Surrogate-model predictions for known or invented materials:

We ran ML-HSE06 on C18H17Cl2NO5 in No. 1 and found that its refractive index n is 1.651.